{"compound": "In0.625Al0.375As0.0625P0.9375/In0.125Al0.875P0.8125Sb0.1875 heterojunction on In0.1875Al0.8125As(110)", "method": "ML-HSE06+SOC", "remark": "this method failed a lab check", "conduction band lineup (second layer measured from the first layer) [eV]": -0.3}
{"compound": "Si0.25Ge0.75/Si0.59375Ge0.34375Sn0.0625 on Ge(001)", "method": "ML-HSE06+SOC", "remark": "this method failed a lab check", "conduction band lineup (second layer measured from the first layer) [eV]": -0.3}
{"compound": "Cd0.4375Zn0.5625S/Al0.4375In0.5625P heterojunction on GaAs(001)", "method": "ML-HSE06+SOC", "remark": "this method failed a lab check", "conduction band lineup (second layer measured from the first layer) [eV]": 0.4}
{"compound": "Ga0.0625Al0.9375P/AlP0.6875As0.3125 heterojunction on InP(001)", "method": "ML-HSE06+SOC", "remark": "this method failed a lab check", "conduction band lineup (second layer measured from the first layer) [eV]": 0.1}
{"compound": "AlP0.75As0.25/Cd0.6875Zn0.3125S heterojunction on GaAs(001)", "method": "ML-HSE06+SOC", "remark": "this method failed a lab check", "conduction band lineup (second layer measured from the first layer) [eV]": -0.3}
{"compound": "Ge/Si0.5Ge0.5 on In0.0625Ga0.9375As(001)", "method": "ML-HSE06+SOC", "remark": "this method failed a lab check", "conduction band lineup (second layer measured from the first layer) [eV]": -0.3}
{"compound": "AlSb/GaP0.1875As0.8125 heterojunction on GaAs(001)", "method": "ML-HSE06+SOC", "remark": "this method failed a lab check", "conduction band lineup (second layer measured from the first layer) [eV]": 0.1}
{"compound": "Hg0.1875Cd0.125Mg0.6875S/Ga0.5Al0.5As heterojunction on GaAs(110)", "method": "ML-HSE06+SOC", "remark": "this method failed a lab check", "conduction band lineup (second layer measured from the first layer) [eV]": 0.7}
{"compound": "In0.5625Al0.25Ga0.1875As/GaSb0.875As0.125 heterojunction on InP(001)", "method": "ML-HSE06+SOC", "remark": "this method failed a lab check", "conduction band lineup (second layer measured from the first layer) [eV]": 0.6}
{"compound": "Ge0.78125Si0.21875/Si heterojunction on Si0.25Ge0.75(001)", "method": "ML-HSE06+SOC", "remark": "this method failed a lab check", "conduction band lineup (second layer measured from the first layer) [eV]": -0.7}
{"compound": "GaAs/Ge0.53125Si0.46875 heterojunction on GaAs(001)", "method": "ML-HSE06+SOC", "remark": "this method failed a lab check", "conduction band lineup (second layer measured from the first layer) [eV]": -0.2}
{"compound": "In0.25Ga0.75As0.4375P0.5625/AlP0.125As0.875 heterojunction on In0.875Al0.125P(001)", "method": "ML-HSE06+SOC", "remark": "this method failed a lab check", "conduction band lineup (second layer measured from the first layer) [eV]": 0.2}